# ML estimates for materials that may not exist

We ran ML-r2SCAN+U on a neutral B-site vacancy in Fe2BSb3O12 in P6_3/m, #176 (at the B-rich extreme) and found that its net moment change is 1.03 μB.
When a neutral Te-site vacancy in Pt5Ag2Te (platinum silver telluride) in I4/mcm, #140 (at the Te-rich extreme) is calculated with ML-DFT (r2SCAN), the net moment change is 0.00 μB.
We ran ML-DFT (r2SCAN) on a neutral N vacancy in Ca4ScN3 in R-3m (N-rich) and found that its net moment change is 0.24 μB.
When a neutral F-site vacancy in Ca3TiF3 (calcium titanium fluoride) in R-3, #148 (at the F-rich extreme) is calculated with ML-DFT (r2SCAN), the net moment change is 0.95 μB.
We ran ML-DFT (r2SCAN) on a neutral N vacancy in Be2NbN3 in Cmc21 (N-rich) and found that its net moment change is 0.92 μB.
When a neutral O-site vacancy in tetragonal tungsten bronze Nb5Sr3O15 (at the O-rich extreme) is calculated with ML-DFT (r2SCAN), the net moment change is 0.01 μB.
We ran ML-DFT (r2SCAN) on a neutral N-site vacancy in In8SbN7 in F-43m, #216 (at the N-rich extreme) and found that its net moment change is 0.00 μB.
We ran ML-DFT (r2SCAN) on a neutral Rh vacancy in Fe2RhPd in P4/mmm (Rh-rich) and found that its net moment change is -0.86 μB.
When a neutral Zr-site vacancy in Zr3Nb2Sn3 intermetallic in I4/m, #87 (at the Zr-rich extreme) is calculated with ML-DFT (r2SCAN), the net moment change is 0.01 μB.
When a neutral Si-site vacancy in BaMn2Si2 (barium manganese silicide) in P2_1/c, #14 (at the Si-rich extreme) is calculated with ML-DFT (r2SCAN), the net moment change is 1.06 μB.
We ran ML-DFT (r2SCAN) on a neutral Sr-site vacancy in strontium metavanadate in Pbcn, #60 (at the Sr-rich extreme) and found that its net moment change is 0.01 μB.
When a neutral Ca-site vacancy in Y5Ge2Ca12 in C2/m, #12 (at the Ca-rich extreme) is calculated with ML-DFT (r2SCAN), the net moment change is 0.05 μB.
We ran ML-r2SCAN+U on a neutral Sn vacancy in SnMn7O12 in Im-3 (Sn-rich) and found that its net moment change is -3.85 μB.
When a neutral Si-site vacancy in Ru3NiSi8 (ruthenium nickel silicide) in Pm-3m, #221 (at the Si-rich extreme) is calculated with ML-DFT (r2SCAN), the net moment change is -0.01 μB.
When a neutral Pb-site vacancy in Pb3Pa2O8 (lead protactinium oxide) in C2/m, #12 (at the Pb-rich extreme) is calculated with ML-r2SCAN+rVV10, the net moment change is 0.00 μB.
When a neutral Hf-site vacancy in Hf4MnBi2 intermetallic in I4/mcm, #140 (at the Hf-rich extreme) is calculated with ML-DFT (r2SCAN), the net moment change is 0.56 μB.
We ran ML-DFT (r2SCAN) on a neutral Si-site vacancy in LaCu2Si2 (lanthanum copper silicide) in I4/mmm, #139 (at the Si-rich extreme) and found that its net moment change is 0.00 μB.
When a neutral Ga-site vacancy in ScGa3P4 (scandium gallium phosphide) in Cm, #8 (at the Ga-rich extreme) is calculated with ML-DFT (r2SCAN), the net moment change is 1.44 μB.
When a neutral O vacancy in MgTiTeO6 in P42nm (O-rich) is calculated with ML-r2SCAN+U, the net moment change is 0.01 μB.
When a neutral Hf-site vacancy in hafnium disilicide in Cmcm, #63 (at the Hf-rich extreme) is calculated with ML-DFT (r2SCAN), the net moment change is 0.00 μB.
When a neutral O-site vacancy in Mg2GaO5B in Pbam, #55 (at the O-rich extreme) is calculated with ML-DFT (r2SCAN), the net moment change is 0.00 μB.
We ran ML-DFT (r2SCAN) on a neutral Ca-site vacancy in CaPd2Ge2 (calcium palladium germanide) in I4/mmm, #139 (at the Ca-rich extreme) and found that its net moment change is 0.00 μB.
We ran ML-DFT (r2SCAN) on a neutral Ag-site vacancy in Pd4Ag3Au2 intermetallic in C2/m, #12 (at the Ag-rich extreme) and found that its net moment change is 0.00 μB.
We ran ML-DFT (r2SCAN) on a neutral Y-site vacancy in yttrium(III) phosphide in F-43m, #216 (at the Y-rich extreme) and found that its net moment change is 1.43 μB.